Surrogate-model predictions

corundum (Al2O3), vacancy of Al next to interstitial Be by estimated HSE06 -> pair binding energy for a Fermi level at mid-gap 4.32 eV
4H-SiC (P63mc), nearest-neighbor pair of an extra, interstitial Li atom and Mg on the Si site by ML-predicted HSE06 -> complex binding energy for total charge 0 1.16 eV